Learned estimates of DFT results for real and hypothetical materials (not simulated directly):

When PrAg2Si2 [I4/mmm] is calculated with ML-r2SCAN, the bulk modulus K is 102 GPa.